Rough figures, taken from calculations and perturbed at random.

Evaluating the energy difference ΔE for As-site substitution in the first GaAs atomic layer, measured from the main interface site for S in place of As or P at the interface of In0.5Ga0.5P on GaAs(001) (1.56×10¹⁴ per cm²) with approximate DFT-r2SCAN gives about 0.1 eV.
The entry for substitutional Sb on Ge or Si sites at the Si0.5Ge0.5/Ge(001) interface (2D concentration of 1.55×10¹⁴ atoms per cm²) (remark: the alloy is an ordered stand-in) records the approximate DFT-r2SCAN relative energy ΔE (Ge site, Ge atomic layer 6, main interface site = 0) as 0.10 eV.
In the case of P in place of N at the interface of In0.25Ga0.75N on GaN(0001) (2.85×10¹⁴ per cm²), the relative energy (N-site substitution in the 6th GaN atomic layer vs. main interfacial site) from approximate DFT-r2SCAN is about 0.39 eV.
Going by approximate DFT-r2SCAN, the relative energy ΔE at the substitutional Ga site in the third atomic layer of GaAs (main interface site taken as zero) for Sc in place of Al or Ga at the interface of Al0.25Ga0.75As on GaAs(001) (1.56×10¹⁴ per cm²) should be about 0.08 eV.
System: a substitutional Sn impurity (Al or Ga site) at the Al0.5Ga0.5As/GaAs(001) interface (2D concentration of 1.56×10¹⁴ atoms per cm²); functional: approximate DFT-r2SCAN; energy difference ΔE for Al-site substitution in the first Al0.5Ga0.5As atomic layer, measured from the main interface site: 0.09 eV.
The entry for Cu as an interstitial at the interface of Si0.5Ge0.5 on Si(111) (1.95×10¹⁴ per cm²) (remark: another sort of site lies lower; the alloy is an ordered stand-in) records the approximate DFT-r2SCAN energy of an interstitial at the interface relative to the main interface site as about 0.00 eV.
System: interstitial copper at the interface of silicon grown on (001)-oriented Si0.75Ge0.25 (2D concentration of 1.66×10¹⁴ atoms per cm²) (remark: the alloy is an ordered stand-in); functional: approximate DFT-HSE06; energy difference, interstitial in the Si interior minus principal interface site: about 0.03 eV.
The table lists the approximate DFT-r2SCAN relative energy E_rel on an interior Si lattice site (main interface site taken as zero) for the Si0.5Ge0.5/Si(001) heterojunction with Mg on an interfacial Ge or Si site (2D concentration of 1.69×10¹⁴ atoms per cm²) (remark: the alloy is an ordered stand-in) as about 0.4 eV.
As for substitutional Si on the Al, Ga or In site at the In0.5Al0.5As/In0.5Ga0.5As(001) heterointerface (2D concentration of 1.44×10¹⁴ atoms per cm²), the energy at the In site in the second atomic layer of In0.5Ga0.5As relative to the main interface site with approximate DFT-HSE06 comes out at about 0.01 eV.
The approximate DFT-HSE06 data give the relative energy ΔE at the substitutional Ga site in the third atomic layer of GaAs (main interface site taken as zero) for a substitutional Be impurity (Al or Ga site) at the Al0.25Ga0.75As/GaAs(001) interface (2D concentration of 1.56×10¹⁴ atoms per cm²) as about 0.01 eV.
For the energy of an interstitial at the interface relative to the main interface site of Na_i at the GaAs/Ge(110) heterointerface (2D concentration of 1.46×10¹⁴ atoms per cm²), approximate DFT-HSE06 yields -0.02 eV.
For substitutional Mn on the Al, Ga or In site at the In0.5Al0.5P/In0.5Ga0.5P(001) heterointerface (2D concentration of 1.55×10¹⁴ atoms per cm²), the ΔE vs. main interface site (Ga site, In0.5Ga0.5P atomic layer 8) at the approximate DFT-r2SCAN level of theory is about 0.01 eV.
Approximate DFT-HSE06 interstitial site energy in the bulk-like region of InP, referenced to the main interfacial site for Cu as an interstitial at the interface of In0.5Ga0.5As on InP(001) (1.43×10¹⁴ per cm²): 0.02 eV.
In approximate DFT-r2SCAN, the energy at the substitutional site in the third Si atomic layer relative to the main interface site associated with the Si0.75Ge0.25/Si(001) heterojunction with Mg on an interfacial Ge or Si site (2D concentration of 1.69×10¹⁴ atoms per cm²) (remark: the alloy is an ordered stand-in) is 0.23 eV.
